Ag5Au [#38] by ML-r2SCAN → interband imaginary permittivity ε″ at 1.25 eV 4.2